ML-r2SCAN+rVV10 predicts that the (101) surface plane of tetragonal TiMn₇ (P4/mmm, tetragonal) has a surface energy per unit area of 2.06 J/m2.

ML-r²SCAN predicts that the (113) surface plane of tetragonal Ga₂AsP (P-4m2, tetragonal) has a surface energy per unit area of 0.91 J/m2.